A fitted model's guesses.

ML-r2SCAN run on orthorhombic TiCu4Ga2 (space group Fmmm, No. 69) finished: Young's modulus = 136 GPa
ML-r2SCAN run on monoclinic Tb3Ga6Si2Ru8 (space group Cm, No. 8) finished: Debye temp. (from avg. phonon frequency) = 342 K
ML-r2SCAN run on tetragonal V2SnTe3 (space group P-4m2, No. 115) finished: Young's modulus = 69 GPa
ML-r²SCAN+U run on triclinic MgWV(PO4)2F2 (space group P1, No. 1) finished: paramagnetic Curie temperature θ_p = -8 K